Q: What does ML-HSE06 with spin–orbit coupling give for In0.0625Ga0.9375N/InN on GaN(0001) (remark: this method failed a lab check)?
A: The electron barrier from the first layer into the second is -1.20 eV.

Q: What does ML-HSE06 with spin–orbit coupling give for the junction between Ga<sub>0.3125</sub>Al<sub>0.6875</sub>N and Al<sub>0.75</sub>In<sub>0.25</sub>N, pseudomorphic on ZnO(0001) (remark: this method failed a lab check)?
A: The electron barrier from the first layer into the second is -0.65 eV.

Task: estimate the ML-HSE06 with spin–orbit coupling result for the junction between GaAs<sub>0.125</sub>P<sub>0.625</sub>Sb<sub>0.25</sub> and GaAs, pseudomorphic on InP(001) (remark: this method failed a lab check).
Answer: electron barrier from the first layer into the second -0.30 eV

Task: estimate the ML-HSE06 with spin–orbit coupling result for the junction between Ga<sub>0.875</sub>In<sub>0.125</sub>As and In<sub>0.625</sub>Ga<sub>0.375</sub>As<sub>0.125</sub>P<sub>0.875</sub>, pseudomorphic on GaAs(001) (remark: this method failed a lab check).
Answer: electron barrier from the first layer into the second 0.12 eV